Predictions of a model fitted to DFT for possibly hypothetical materials:

[ML-DFT (r2SCAN)] orthorhombic Zr4Zn4Cu6Pd7 (space group #69): interband part of Im ε(ω) at a photon energy of 1.5 eV = 27.6
[ML-DFT (r2SCAN)] orthorhombic Ba3Ga2Ge3 (space group #63): interband part of Im ε(ω) at a photon energy of 1.5 eV = 14.8
[ML-DFT (r2SCAN)] orthorhombic HfCrCo (space group #74): interband part of Im ε(ω) at a photon energy of 1.5 eV = 34.3
[ML-DFT (r2SCAN)] hexagonal Mg3HfTa3 (space group #176): interband part of Im ε(ω) at a photon energy of 1.5 eV = 29.2
[ML-DFT (r2SCAN)] hexagonal Ba3LaV4Cu4Ag4 (space group #187): interband part of Im ε(ω) at a photon energy of 1.5 eV = 21.8
[ML-DFT (r2SCAN)] tetragonal Y6In5Ga2Pd7 (space group #127): interband part of Im ε(ω) at a photon energy of 1.5 eV = 22.1
[ML-DFT (r2SCAN)] monoclinic La4Zn2AgPd9Pt6 (space group #6): interband part of Im ε(ω) at a photon energy of 1.5 eV = 26.0
[ML-DFT (r2SCAN)] Ca6Au2Zn (space group Fmmm): interband part of Im ε(ω) at a photon energy of 1.5 eV = 14.0